Formula & Theory & Remark & Ideal work of separation [J/m^2] \\
\hline
trigonal praseodymium(III) oxide (0001) deposited on CaZn$_2$As$_2$(10$\bar{1}$1) & ML-r²SCAN+rVV10 & this method failed a lab check & 0.74 \\